Formula, Symmetry, Case, Functional, Remark, Result
a-Ta2O5/1L-MoS2, -, -, ML-r2SCAN with hybrid band edges, a learned potential made the glass; this method failed a lab check, conduction band discontinuity (Ta2O5 relative to MoS2) 1.1 eV
Nb3Ir on AlN(0001), -, -, ML-r²SCAN, -, interface energy per unit area 2.5 J/m²
NaLiTiMo3O12, P-1, -, ML-r²SCAN, -, electron effective mass 6 mₑ
LaScOSe2, P4/nmm, "(001) surface, from the bulk band edges", ML-r2SCAN+rVV10, -, VBM depth below vacuum 5.8 eV
Au, Fm-3m, dilute Zr solute, ML-r²SCAN, -, dissolution energy from the elemental solute -1.8 eV
Pb(111)/LiCl(001) interface, -, -, ML-r2SCAN+rVV10, this method failed a lab check, separation work 0.2 J/m²
"crystalline Ru3Pt/a-HfO2 gate stack, with 7 interfacial O atoms per nm²", -, -, ML-r²SCAN, a learned potential made the glass; this method failed a lab check, "effective gate work function φm,eff 5.9 eV"
Fm-3m CaF2(111) on Pm-3m BaSnO3(100), -, -, ML-r2SCAN+rVV10 with HSE06 band edges, -, barrier height for holes going from CaF2 to BaSnO3 -2.9 eV
NiPtTe3, Fdd2, -, ML-r2SCAN+rVV10, -, bulk modulus 68 GPa
Al32Ge15SiS16, P-4, -, ML-r²SCAN, -, clamped-ion permittivity ε∞ computed with the r2SCAN functional 9
"amorphous Bi2O3–Nb2O5–TiO2 (66.4 mol% Bi2O3, 15.5 mol% Nb2O5, 18.2 mol% TiO2)", -, -, ML-r2SCAN+rVV10, a learned potential made the glass, elastic modulus 53 GPa
BiGa(BO3)2, R-3, -, ML-PBE0, -, static dielectric constant κ 19
ruthenium, Fm-3m, dilute In impurity, ML-r²SCAN, -, dissolution energy from the elemental solute 0.8 eV
AlGaB4RhN, Cm, (11-1) surface, an ML model of the study of adsorption in HSE06+D4 (starting from r2SCAN's structures), -, ΔE_O* (HSE06+D4) -1.4 eV
CdHBrCl2, P2_1/m, -, ML-r²SCAN, -, effective hole mass 2.3 mₑ
Sc15CeO24, R-3, -, ML-r²SCAN, -, E_form -3.9 eV per atom
TiGe2 on AlGaN2(000-1), -, -, ML-r²SCAN, -, interface energy per unit area 1.1 J/m²
Mo15Te19, P63/m, "neutral Mo vacancy, Mo-rich", ML-r²SCAN, -, E_f 1.9 eV
"amorphous ZrO2–HfO2–Al2O3 (69.6 mol% ZrO2, 21.7 mol% HfO2, 8.7 mol% Al2O3)", -, -, ML-r2SCAN+rVV10, a learned potential made the glass, elastic modulus 144 GPa
Ag2In2TeO3, C2, -, ML-r²SCAN, -, bulk modulus 73 GPa
"Rh2Sb on Si(001), with Be segregated at the interface", -, -, ML-r2SCAN with HSE06 band edges, this method failed a lab check, Ec − EF at the interface 0.6 eV
Ca0.5Pb0.5Zr0.5Sn0.5O3/PbTiO3 on Ba0.5Pb0.5Sn0.5Ti0.5O3(001), -, -, an ML model of a dielectric-dependent hybrid + spin-orbit coupling, this method failed a lab check, barrier height for electrons going from Ca0.5Pb0.5Zr0.5Sn0.5O3 to PbTiO3 -1.9 eV
amorphous La0.64Ba0.36O0.8N0.34, -, -, ML-r2SCAN+rVV10, a learned potential made the glass, formation energy -2.6 eV per atom
Li2CoN, P-3m1, "V_N^{0}, N-rich conditions", ML-r²SCAN, -, E_f 3.1 eV
La2CuAsTe5, Pnma, -, ML-r²SCAN, -, static dielectric constant κ 38
1L-PdSe2 contacted by Ru(11-20), -, -, ML-r2SCAN+rVV10 with HSE06 band edges, this method failed a lab check, Ec − EF at the interface 1.2 eV
VNi2Ga on AlGaSb2(001), -, -, ML-r2SCAN with HSE06 band edges, this method failed a lab check, Ec − EF at the interface 0.4 eV
CuPdS6, P-1, -, ML-r2SCAN+rVV10, -, plasma energy ħω_p 1.8 eV
amorphous Sb34Te50Se16, -, -, ML-HSE06, a learned potential made the glass, predicted band gap Eg excluding band-tail states 1.3 eV
GaCoN2, P-4m2, "(112) surface, from the bulk band edges", ML-HSE06, -, VBM depth below vacuum 5.9 eV
InAs0.9375P0.0625/In0.25Al0.625Ga0.125Sb on In0.6875Ga0.3125As(001), -, -, ML-HSE06 + spin-orbit coupling, this method failed a lab check, barrier height for holes going from InAs0.9375P0.0625 to In0.25Al0.625Ga0.125Sb -0.6 eV
Mg2(BO3)F, Pnma, "S_O, under the most favorable growth conditions for the defect", ML-r2SCAN with HSE06 band edges, further charges may be stable, defect formation enthalpy with the Fermi energy at midgap 2.0 eV